Machine-learning estimates for materials that may not exist (not simulated directly).

ML-r2SCAN+rVV10 run on amorphous Se65Bi18Ba17 oxide (remark: a learned potential made the glass) finished: mean coordination of the cations = 4.94
ML-r2SCAN meta-GGA run on Sc₂Ge₂RuW [Cmm2, no. 35] finished: magnetization M = 0.000 Bohr magnetons per atom
ML-r2SCAN meta-GGA run on Cu₃Nb₃TeSe₁₁ [C2/m, no. 12] finished: Poisson's ratio (μ) = 0.289
ML-r2SCAN meta-GGA run on Ru₂SnSr₃O₉ [P6₃/mmc, no. 194] finished: fractional change in magnetic moment per fractional change in volume = 0.33